Machine-learning estimates, not calculations

At the ML-estimated r²SCAN+rVV10 level, Fm-3m SnF3(110) on R-3 Ba2BiSbO6(10-14) shows a W_sep of 0.84 J m⁻².

According to ML-estimated r²SCAN+rVV10, I4/mmm MoSi2(110) on P21/c Co2Al9(101) has a W_sep of 3.16 J m⁻².

At the ML-estimated r²SCAN+rVV10 level, Pd(111) with a LaZn5(0001) overlayer shows a W_sep of 4.09 J m⁻².

At the ML-estimated r²SCAN+rVV10 level, SrHfO3(010) with a CaS(100) overlayer shows a W_sep of 1.76 J m⁻².

According to ML-estimated r²SCAN+rVV10, LaAsTe(101) with a V2AlC(0001) overlayer (remark: this method failed a lab check: work of separation) has a W_sep of 2.3 J m⁻².

At the ML-estimated r²SCAN+rVV10 level, Ru(10-10) with a Co2Si(101) overlayer shows a W_sep of 5.44 J m⁻².

According to ML-estimated r²SCAN+rVV10, Pt2Si3(0001) with a WP2(111) overlayer has a W_sep of 2.34 J m⁻².

According to ML-estimated r²SCAN+rVV10, Ti2C(100) with a Zr(10-10) overlayer has a W_sep of 3.19 J m⁻².

According to ML-estimated r²SCAN+rVV10, Fm-3m ThGe(100) on R-3m Ti8C5(0001) has a W_sep of 3.04 J m⁻².

At the ML-estimated r²SCAN+rVV10 level, MgF2(100) with a SrMg(110) overlayer (remark: this method failed a lab check: work of separation) shows a W_sep of 0.56 J m⁻².

According to ML-estimated r²SCAN+rVV10, Pnma Bi2S3(100) on Cmc21 Bi2GeO5(110) has a W_sep of 0.51 J m⁻².

According to ML-estimated r²SCAN+rVV10, Cmc21 Si2N2O(100) on Cmce BaSiN2(010) has a W_sep of 1.13 J m⁻².